Estimates, from a fitted model

compound | ML-estimated band gap [eV]
Ba2La2Ti2Cu2O11 is 2.00
Cs<sub>0.95</sub>Rb<sub>0.05</sub>SbS<sub>2</sub>O<sub>8</sub> is 4.63
sodium orthophosphate is 6.14
Cd<sub>0.97</sub>Zn<sub>0.03</sub>Te is 1.52
Sm<sub>0.99</sub>Er<sub>0.01</sub>N is 1.32
AgLu<sub>3</sub>P<sub>2</sub>Se<sub>2</sub> is 1.12
La<sub>3</sub>Rb<sub>4</sub>S<sub>8</sub>Sc is 3.50
BaK<sub>2</sub>Se<sub>4</sub>Sn is 2.55
As<sub>3</sub>NiSi<sub>3</sub> is 0.83
HgSn<sub>0.92</sub>Pb<sub>0.08</sub>Br is 1.42
LiNSn (P6<sub>3</sub>mc) is 1.50
W<sub>0.92</sub>Mo<sub>0.08</sub>O<sub>2</sub> is 1.02
Fe<sub>2</sub>Ni<sub>2</sub>O<sub>3</sub>Se<sub>2</sub> is 0.75
Ce<sub>6</sub>Ge<sub>6</sub>O<sub>17</sub>Si is 2.41
Cs<sub>2</sub>O<sub>14</sub>P<sub>4</sub>Sr<sub>3</sub> is 6.60
Si<sub>0.9</sub>Al<sub>0.1</sub>C is 2.75